crystal & symmetry & case & theory & remark & result \\
\hline
Cu$_2$Sb/InGaP$_2$ (001) Schottky junction & - & - & ML-r²SCAN with HSE06 band edges & this method failed a lab check & electron barrier 0.91 eV \\
Ge2 La5 Rb1 Te4 & #164 & - & ML-r2SCAN & - & bulk modulus 40.6 GPa \\
interface of InSb with CdMgTe (68.75% Cd) (substrate: Zn$_{0.1875}$Cd$_{0.8125}$Te(001)) & - & - & ML-HSE06 + SOC & this method failed a lab check & hole barrier from the first layer into the second 0.95 eV \\
orthorhombic W$_2$C (010)/tetragonal Sm$_2$O$_2$Te (102), coincidence cell 2 & - & - & ML-r²SCAN+rVV10 & this method failed a lab check & work of separation 1.89 J/m² \\
amorphous zinc tellurium oxide (Te/(Zn+Te) = 0.39) & - & - & ML-r²SCAN+rVV10 & a learned potential made the glass & Young's modulus 59 GPa \\
In0.1875Al0.8125Sb/In0.125Al0.875Sb on AlAs0.3125Sb0.6875(001) & - & - & ML-HSE06 + SOC & this method failed a lab check & hole barrier from the first layer into the second 0.04 eV \\
amorphous SiC (atomic ratio Si:C = 3:97, mass density 3.284 g cm⁻³) & - & - & ML-r²SCAN+rVV10 & a learned potential made the glass & formation energy 0.57 eV/atom \\
WNiMg$_8$ intermetallic & #163 & - & ML-r2SCAN & - & bulk modulus 55 GPa \\
ordered BaS$_{0.2}$Se$_{0.8}$ & #71 & - & ML-r²SCAN+rVV10 & - & formation energy -2.41 eV/atom \\
La2Al12V3C15 & F-43m & - & ML-r²SCAN+rVV10 & - & formation energy -0.19 eV/atom \\
In0.75Al0.0625Ga0.1875As0.6875P0.3125/In0.8125Al0.1875P on InAs0.8125P0.1875(110) & - & - & ML-HSE06 + SOC & this method failed a lab check & electron barrier from the first layer into the second 0.35 eV \\
NaVAs2S7 & C2 & (001) surface, from the bulk band edges & ML-HSE06 & - & ionization energy 6.33 eV \\
interface of β-(Al$_{0.375}$Ga$_{0.625}$)$_2$O$_3$ with β-(Al$_{0.75}$Ga$_{0.25}$)$_2$O$_3$ (substrate: β-Ga$_2$O$_3$(001)) & - & - & an ML model of a dielectric-dependent hybrid + SOC & this method failed a lab check & hole barrier from the first layer into the second 0.23 eV \\
F2 Hf1 O2 & #12 & (0 0 1) slab & ML-r²SCAN+rVV10 & - & ionization energy 7.34 eV \\
O2 Se1 Sr6 Te3 & #164 & (0001) slab, from the bulk band edges & ML-r²SCAN+rVV10 & - & ionization energy 4.87 eV \\
strontium tin oxide (Sr$_2$SnO$_4$) & #14 & Fe substitutional on Sn & ML-r²SCAN with HSE06 band edges & further charges may be stable & transition level above valence band (0/-1) 2.33 eV \\